ML estimates for possibly hypothetical materials (not simulated directly)

| Crystal | Symmetry | Case | Theory | Remark | Result |
|---|---|---|---|---|---|
| amorphous Zr0.64Sr0.23La0.13O1.7 | - | - | ML-r2SCAN with HSE06's shift | a learned potential made the glass; this method failed a lab check | predicted Tauc-plot optical bandgap 5.3 eV |
| SrBeH4 | Pnma | (011) surface | ML-r2SCAN | - | γ_surf 0.4 J/m2 |
| K2Na2BeP2 | P4/m | - | ML-r2SCAN | - | average lattice thermal conductivity κL at room temperature without isotope scattering (Boltzmann transport equation, r2SCAN) 1.7 W m⁻¹ K⁻¹ |
| Sn on GaN(0001) | - | - | ML-r2SCAN with HSE06 band edges | this method failed a lab check | n-type SBH 0.9 eV |
| Sr2PtPd2 | C2/m | - | ML-r2SCAN | - | free-carrier plasma frequency 2.5 eV |
| LiNbO3 | R-3 | - | ML-r2SCAN | - | ΔEf -2.8 eV/atom |
| Pbcm CaNb2O4(011) on P41212 SiO2(100) | - | - | ML-r2SCAN+rVV10 | this method failed a lab check | work per unit area to separate the interface into two free surfaces 2.8 J/m2 |
| trigonal RbAgRhF6 | P312 | - | ML-r2SCAN | - | effective mass of a hole (m*h) 18 m₀ |
| monoclinic C8H16N2S4 | P21/c | - | ML-r2SCAN | - | effective mass of a hole (m*h) 7 m₀ |
| crystalline Nb3W on amorphous Al2O3 with 4.5 O/nm² between them | - | - | ML-r2SCAN | a learned potential made the glass; this method failed a lab check | effective work function 4.2 eV |
| cubic ordered Hg0.125Cd0.875Te | F-43m | Te-on-Cd antisite | ML-HSE06 | further charges may be stable | (+/0) CTL above the VBM 0.4 eV |
| cubic Na2S(110)/hexagonal Ru(10-10) interface | - | - | ML-r2SCAN+rVV10 | this method failed a lab check | work per unit area to separate the interface into two free surfaces 1.6 J/m2 |
| YCl3 | P63cm | (11-20) surface | ML-r2SCAN | - | γ_surf 0.1 J/m2 |
| CuMgAuSiTe4 | I-4 | - | ML-HSE06 | - | predicted band gap Eg 1.3 eV |
| trigonal BaGeTeO6(0001) surface | P312 | - | ML-RPBE | - | RPBE ΔE_ads(*H) 0.5 eV |
| tetragonal Li5(PO4)Te(001) surface | P4/nmm | from the bulk band edges | ML-r2SCAN | - | valence band maximum below the vacuum level 5.6 eV |
| Bi4Te5S | R-3m | temperature: 300 | ML-r2SCAN | - | average lattice thermal conductivity κL at room temperature without isotope scattering (Boltzmann transport equation, r2SCAN) 1.3 W m⁻¹ K⁻¹ |
| Ge(110) with a Ti5Ge3 overlayer | - | - | ML-r2SCAN with HSE06 band edges | this method failed a lab check | n-type SBH 0.5 eV |
| tetragonal MgF2(101)/cubic CaTe(100) interface | - | - | ML-r2SCAN+rVV10 | this method failed a lab check | work per unit area to separate the interface into two free surfaces 0.5 J/m2 |
| orthorhombic SrBiO2Cl | Cmcm | - | ML-HSE06 | - | electronic contribution to the dielectric constant 3.7 |
| amorphous Mg20As36Se44 | - | - | ML-r2SCAN+rVV10 | a learned potential made the glass | mass per unit volume 4.3 g/cm³ |
| orthorhombic PdSi(011)/rhombohedral KPrTe2(10-14) interface | - | - | ML-r2SCAN+rVV10 | this method failed a lab check | work per unit area to separate the interface into two free surfaces 0.8 J/m2 |
| YSc | Pm-3m | - | ML-r2SCAN | - | ρ(300 K) 62 micro-ohm cm |
| orthorhombic Bi2O2S | Pnma | temperature: 300 | ML-r2SCAN | - | average lattice thermal conductivity κL at room temperature without isotope scattering (Boltzmann transport equation, r2SCAN) 1.4 W m⁻¹ K⁻¹ |
| C11H11PbN3Se8 | P-1 | - | ML-r2SCAN+rVV10 | - | effective mass of a hole (m*h) 2.4 m₀ |
| triclinic Mg3Ba(AsO4)6 | P1 | - | ML-r2SCAN+U | - | predicted band gap Eg 2.1 eV |
| Ge(111) with a NbN overlayer | - | - | ML-r2SCAN | - | interfacial energy per unit area (γ_int) 0.7 J/m2 |
| orthorhombic Ni3Li13 | Amm2 | - | ML-r2SCAN | - | predicted band gap Eg 0.0 eV |
| orthorhombic TiS2 | Pnma | - | ML-PBE0 | - | εs 74 |
| 4H-SiC with an a-Tb0.7Sn0.3ON0.43 overlayer | - | - | ML-r2SCAN with hybrid band edges | a learned potential made the glass; this method failed a lab check; 4f levels left out | electron injection barrier -0.9 eV |
| rhombohedral ordered Sn0.125Ge0.875Te | R3m | Te-site Sb | an ML model of the study of a defect (r2SCAN+rVV10, against HSE06's band edges) | further charges may be stable | defect formation energy at mid-gap under the most favorable growth conditions 0.2 eV |
| Mn2Pd3 | C2/m | neutral Mn vacancy, Mn-rich | ML-r2SCAN | - | formation energy 2.0 eV |